compound & space group & case & theory & remark & result \\
\hline
melt-quenched amorphous As34Se27Te23Ge16 & - & - & an ML model of a learned potential & - & mass density ρm 4.66 g/cc \\
amorphous Co78Y12Ni10 & - & - & ML-r²SCAN & a learned potential made the glass & E_form 0.03 eV per atom \\
Sc4Ag3Bi & #139 & - & ML-r²SCAN+rVV10 & - & shear modulus 32.0 GPa \\
ordered Mg0.125Zn0.875O & #156 & (11-20)-oriented surface, from the bulk band edges & ML-r²SCAN & - & IP 6.15 eV \\
ordered Sn0.25Ge0.25Si0.5 & #24 & (012)-oriented surface & ML-r²SCAN & - & IP 4.96 eV \\
CaY2Bi4Sb2Al5 & #71 & - & ML-r²SCAN & - & shear modulus 27.5 GPa \\
amorphous Ti51B49 at 1.927 g/cm³ & - & - & ML-r²SCAN & a learned potential made the glass & ε(0) 15.1 \\
melt-quenched amorphous S45Ge38Se9Ga8 & - & - & ML-r²SCAN+D3 & a learned potential made the glass & predicted Eg (without band tails) 1.82 eV \\
OsBr2I & #63 & - & ML-r²SCAN+rVV10 & - & predicted E_gap 0.06 eV \\
Sc3ThHfCN4 & #12 & - & ML-r²SCAN & - & shear modulus 133 GPa \\
melt-quenched amorphous Te32As30Sb13Si13Se12 & - & - & ML-r²SCAN+D3 & a learned potential made the glass & predicted Eg (without band tails) 1.27 eV \\
P63/mmc Tl(10-11) on Pn-3m Cu2O(110) & - & - & ML-r²SCAN+rVV10 with HSE06 band edges & this method failed a lab check & Schottky barrier to the conduction band 0.85 eV \\